Estimates from a network trained on simulations for possibly hypothetical materials (not simulated directly):

ML-r2SCAN+D3 predicts that amorphous Hg36S64 (remark: a learned potential made the glass) has a form. energy of -0.34 eV per atom. ML-hybrid DFT (HSE06) gives the (001) surface of Cd3Zr2O7 (I4/mmm) (from the bulk band edges) an ionization potential (IP) of 6.39 eV. an ML model of a dielectric-dependent hybrid with spin–orbit coupling gives the junction between Sr0.5Pb0.5SnO3 and PbSn0.25Ti0.75O3, coherently strained to (001)-oriented KNbO3 (remark: this method failed a lab check) a conduction band offset Ec(PbSn0.25Ti0.75O3) − Ec(Sr0.5Pb0.5SnO3) of -0.49 eV. ML-r2SCAN with hybrid band edges predicts that InGaAs2 covered by a-Zr0.8Sr0.2O1.1N0.47 (remark: a learned potential made the glass; this method failed a lab check) has a conduction band offset (barrier for electrons) of 2.03 eV. ML-r2SCAN+rVV10 predicts that amorphous 61.8SiO2·25.8CaO·12.4Al2O3 (remark: a learned potential made the glass) has a mass density of 2.62 g/cm^3. ML-r2SCAN+rVV10 predicts that WSi2(001) with a Rh(001) overlayer (remark: this method failed a lab check) has a W_sep of 5.45 J/m². ML-r2SCAN+rVV10 with HSE06 band edges gives I-42d ZnSiAs2(110) on F-43m BP(110) a valence band offset Ev(ZnSiAs2) − Ev(BP) of -0.06 eV. ML-r2SCAN+rVV10 predicts that C9H7LiO7 (P-1) has a bulk elastic modulus of 22.9 GPa.